Zn2Si2PAs3 (C2)
functional: ML-r2SCAN meta-GGA
mean lattice thermal conductivity with one isotope of each element at 300 K by the Boltzmann equation in r2SCAN: 21.7 W/(m K)

Al7GaAs8 (P6_3mc)
functional: ML-r2SCAN meta-GGA
mean lattice thermal conductivity with one isotope of each element at 300 K by the Boltzmann equation in r2SCAN: 53 W/(m K)

TbGeSe3 (R-3), evaluated at temperature T = 300 K
functional: ML-r2SCAN meta-GGA
isotopically pure lattice thermal conductivity: 3.18 W/(m K)

KGdTe2 (R-3m)
functional: ML-r2SCAN+rVV10
mean lattice thermal conductivity with one isotope of each element at 300 K by the Boltzmann equation in r2SCAN: 3.20 W/(m K)

Sc2IrO6 (P-31m), at 300 K
functional: ML-r2SCAN meta-GGA
isotopically pure lattice thermal conductivity: 12.3 W/(m K)

Zn4SSe3 (R3m), evaluated at temperature T = 300 K
functional: ML-r2SCAN+rVV10
isotopically pure lattice thermal conductivity: 17.1 W/(m K)

Li9Al11InAg2S4O19 (P1)
functional: ML-r2SCAN meta-GGA
mean lattice thermal conductivity with one isotope of each element at 300 K by the Boltzmann equation in r2SCAN: 4.5 W/(m K)

Ge2CaO5 (Pnma), temperature: 300
functional: ML-r2SCAN meta-GGA
mean lattice thermal conductivity with one isotope of each element at 300 K by the Boltzmann equation in r2SCAN: 5.6 W/(m K)

AcAgOS (P4/nmm), temperature: 300
functional: ML-r2SCAN meta-GGA
mean lattice thermal conductivity with one isotope of each element at 300 K by the Boltzmann equation in r2SCAN: 1.69 W/(m K)

Zn3TeS2 (Cc)
functional: ML-r2SCAN meta-GGA
mean lattice thermal conductivity with one isotope of each element at 300 K by the Boltzmann equation in r2SCAN: 13.6 W/(m K)

HgV2O6 (Ccce), evaluated at temperature T = 300 K
functional: ML-r2SCAN+rVV10
isotopically pure lattice thermal conductivity: 2.72 W/(m K)

ScIn3N4 (P6_3mc)
functional: ML-r2SCAN meta-GGA
mean lattice thermal conductivity with one isotope of each element at 300 K by the Boltzmann equation in r2SCAN: 56 W/(m K)